# Estimates from a network trained on simulations for materials that may not exist (not simulated directly)

When Hf₆TiNb (space group P-3m1, No. 164) is calculated with ML-DFT-r2SCAN, the free-carrier plasma frequency is 3.17 eV. When Y₃MgIr₂ (space group P4/mmm, No. 123) is calculated with ML-DFT-r2SCAN, the free-carrier plasma frequency is 4.08 eV. We ran ML-DFT-r2SCAN on Ba3In2Sn7 (space group R-3m) and found that its free-carrier plasma frequency is 3.91 eV. When Ti₅Si₂C₃ MAX phase is calculated with ML-DFT-r2SCAN, the free-carrier plasma frequency is 4.16 eV. When V₄AgIr₂Ru (space group I4/mmm, No. 139) is calculated with ML-DFT-r2SCAN, the free-carrier plasma frequency is 3.86 eV. We ran ML-r2SCAN+rVV10 on Au₂RhTe₆ (space group C2/c, No. 15) and found that its free-carrier plasma frequency is 2.53 eV. We ran ML-DFT-r2SCAN on La₆Cu₉Si₄Ni₉ (space group P4/mmm, No. 123) and found that its free-carrier plasma frequency is 3.00 eV. We ran ML-DFT-r2SCAN on Lu₃Pd₅ (space group Cmcm, No. 63) and found that its free-carrier plasma frequency is 3.64 eV.